{"formula": "a-Ga0.17As0.11Te0.66Se0.06", "xc": "ML-r2SCAN+rVV10", "remark": "a learned potential made the glass", "formation energy E_f [eV per atom]": -0.1}
{"formula": "amorphous Si35C22N37B6 at 2.530 g/cm³", "xc": "ML-r2SCAN+rVV10", "remark": "a learned potential made the glass", "formation energy E_f [eV per atom]": -0.5}
{"formula": "a-Na0.27C0.08N0.65", "xc": "ML-r2SCAN meta-GGA", "remark": "a learned potential made the glass", "formation energy E_f [eV per atom]": -0.8}
{"formula": "a-Sr0.67Mg0.22Al0.11O1.055", "xc": "ML-r2SCAN+rVV10", "remark": "a learned potential made the glass", "formation energy E_f [eV per atom]": -3.0}
{"formula": "a-Al0.56Hf0.3Zr0.14O1.72", "xc": "ML-r2SCAN+rVV10", "remark": "a learned potential made the glass", "formation energy E_f [eV per atom]": -3.5}
{"formula": "a-H-C (41 at.% C, balance H, density 1.626 g/cm³)", "xc": "ML-r2SCAN+rVV10", "remark": "a learned potential made the glass", "formation energy E_f [eV per atom]": -0.1}
{"formula": "a-Zn0.57Ga0.21W0.22O1.545", "xc": "ML-r2SCAN+rVV10", "remark": "a learned potential made the glass", "formation energy E_f [eV per atom]": -1.9}
{"formula": "a-La0.42Sc0.34Te0.24O1.62", "xc": "ML-r2SCAN+rVV10", "remark": "a learned potential made the glass", "formation energy E_f [eV per atom]": -3.1}